Machine-learning estimates, not calculations

When monoclinic Ir₄Si₅(001) on a hexagonal PdTe(10-10) substrate is calculated with ML-r2SCAN+rVV10, the work of separation is 2.03 J/m².

We ran ML-r2SCAN+rVV10 on cubic Fe₃O₄(100) on a hexagonal Be(0001) substrate and found that its work of separation is 1.59 J/m².

We ran ML-r2SCAN+rVV10 on rhombohedral Ag₃AsSe₃(11-20) on an orthorhombic MoO₃(100) substrate and found that its work of separation is 0.3 J/m².

When cubic Pd₃Sn(100) on a tetragonal Ti₂N(111) substrate is calculated with ML-r2SCAN+rVV10, the work of separation is 4.41 J/m².

When hexagonal Hf(10-11) on an orthorhombic Ti₃B₄(001) substrate is calculated with ML-r2SCAN+rVV10, the work of separation is 3.21 J/m².

When cubic LaSn₃(111) on a benitoite-type BaTiSi₃O₉(0001) substrate is calculated with ML-r2SCAN+rVV10 (remark: this method failed a lab check: work of separation), the work of separation is 1.41 J/m².

We ran ML-r2SCAN+rVV10 on tetragonal TiSb₂(112) on a wurtzite-derived Mg₂PN₃(100) substrate (remark: this method failed a lab check: work of separation) and found that its work of separation is 1.35 J/m².

When hexagonal Ta₂GaC(0001) on a C40 TaGe₂(10-11) substrate is calculated with ML-r2SCAN+rVV10, the work of separation is 4.27 J/m².

When tetragonal Mn₂Au(103) on a cubic Nb₃Sn(111) substrate is calculated with ML-r2SCAN+rVV10, the work of separation is 2.91 J/m².

We ran ML-r2SCAN+rVV10 on Pm-3m TiRe(110) on Pnma IrSi(101) and found that its work of separation is 5.66 J/m².

We ran ML-r2SCAN+rVV10 on cubic NiAl(110) on a hexagonal Nd(0001) substrate and found that its work of separation is 2.69 J/m².

When P-62m TaN(11-20) on Fd-3m ZrW2(111) is calculated with ML-r2SCAN+rVV10, the work of separation is 4.39 J/m².

When rhombohedral NiS(11-20) on a C40 TaGe₂(10-10) substrate is calculated with ML-r2SCAN+rVV10, the work of separation is 2.24 J/m².

When orthorhombic Sc₂Se₃(001) on a cubic Rb₂Se(110) substrate is calculated with ML-r2SCAN+rVV10, the work of separation is 0.68 J/m².

When cubic GeTe(110) on a tetragonal AgGaSe₂(101) substrate is calculated with ML-r2SCAN+rVV10, the work of separation is 0.43 J/m².

When WC-type MoP(10-10) on a hexagonal WC(10-10) substrate is calculated with ML-r2SCAN+rVV10, the work of separation is 2.53 J/m².